Values estimated by a neural network for known or invented materials (not simulated directly).

We ran ML-r2SCAN+rVV10 on Fr2TlTaSe4 (space group I-42m) and found that its cohesive energy is 4.05 eV/atom.
We ran ML-r2SCAN on Sb5MnRh6 (space group P2/c) and found that its sunlight absorbed by an opaque piece is 45.3 %.